Machine-learning estimates, not calculations

Hf0.5Zr0.5O2 in hafnia's polar orthorhombic form, with Hf and Zr in alternate (001) planes, complex of an Y atom occupying a Zr site and Zn in place of one Zr atom
functional: ML-predicted HSE06
remark: shallow levels aren't counted
ε(-1/-3) measured down from the conduction band edge: 4.08 eV

anatase TiO2, H_i defect paired with the Sr-on-Ti substitution at nearest-neighbour distance
functional: ML-estimated HSE06
remark: shallow levels aren't counted
charge transition level (+1/-1) below the conduction band minimum: 2.34 eV

4H-SiC, complex of substitutional La on the Si sublattice and a Ti atom occupying a Si site
functional: surrogate HSE06
remark: shallow levels aren't counted
transition level below conduction band (0/-1): 2.09 eV

MgO (Fm-3m), nearest-neighbor pair of substitutional zirconium on the magnesium sublattice and rhenium at a magnesium site
functional: estimated HSE06
remark: shallow levels aren't counted
E_C − ε(+4/+3): 3.98 eV

Si2N2O (Cmc21), complex of iodine replacing a nitrogen atom and a vacancy on the silicon site
functional: estimated HSE06
remark: shallow levels aren't counted
-2/-3 level below the conduction band minimum: 1.12 eV

crystalline InGaZnO4, with Ga and Zn ordered in rows, first-neighbour pair formed by an interstitial O atom and Na at a site normally held by In
functional: estimated HSE06
remark: shallow levels aren't counted
-1/-2 thermodynamic level below the CBM: 1.14 eV

beta-Ga2O3, B occupying one Ga site immediately neighbouring Li substituting for Ga
functional: ML-estimated HSE06
remark: shallow levels aren't counted
+1/0 transition level relative to the CBM (downward): 3.08 eV

wurtzite BeO (P63mc), calcium replacing a beryllium atom next to antimony at a beryllium site
functional: ML-estimated HSE06
remark: shallow levels aren't counted
depth of the +1/-1 level below the CBM: 3.07 eV

zinc-blende GaAs (F-43m), F_As-Li_i pair
functional: estimated HSE06
remark: shallow levels aren't counted
distance of the +3/+1 level below the conduction band: 1.06 eV

cubic diamond (carbon), pair made of a vanadium interstitial defect and a substitutional Si atom
functional: estimated hybrid DFT (HSE06)
remark: shallow levels aren't counted
double donor level (+2/+1) below Ec: 3.49 eV

monoclinic HfO2 (P21/c), Re occupying one Hf site as a nearest neighbour of the Sn_Hf substitutional defect
functional: surrogate HSE06
remark: shallow levels aren't counted
transition level below conduction band (-2/-3): 0.5 eV

c-BN, Se replacing a N atom beside Mg at a B site
functional: estimated HSE06
remark: shallow levels aren't counted
distance of the +1/0 level below the conduction band: 5.12 eV

alpha-quartz SiO2, N_O substitution next to Y replacing a Si atom
functional: ML-predicted HSE06
remark: shallow levels aren't counted
CBM-referenced depth of ε(0/-1): 4.24 eV

m-ZrO2, B_Zr substitution paired with a tantalum atom occupying a zirconium site
functional: ML-HSE06
remark: shallow levels aren't counted
-1/-2 transition level relative to the CBM (downward): 0.29 eV

diamond cubic Si (Fd-3m), Mn at an interstitial site directly beside one Mn atom in an interstitial position
functional: estimated HSE06
remark: shallow levels aren't counted
distance of the +1/0 level below the conduction band: 0.27 eV